ML-DFT-r2SCAN gives Al<sub>8</sub>Ga<sub>8</sub>Mg<sub>7</sub>MnO<sub>32</sub> [C2] a predicted band gap of 2.0 eV.